Estimates, from a fitted model

# ML-estimated band gap [eV]
chlorine pentafluoride | 5.02
LiAlSnBr₆ | 3.62
Y₃AgGeSe₇ | 1.90
PSbSe₂Te (R3m, no. 160) | 0.87
Li₂CaSnSe₄ | 2.15
Na₂Co₁₀MoO₁₈ | 1.36
YCr₃(CoO₃)₄ | 0.92
MgSrS4Ge | 3.30
SrEu2Cd6P6 | 1.20
Ti₀.₅Cr₁.₅CuS₄ | 0.56
Al₁.₁₄Ga₀.₈₆O₃ | 6.53
GeP4Se7 | 1.84
TlIn₅Se₈ | 1.74
ordered MnTe₀.₅S₀.₅ | 2.15
KNb₃O₇.₉₇S₀.₀₃ | 3.60
DySiS₃ | 2.77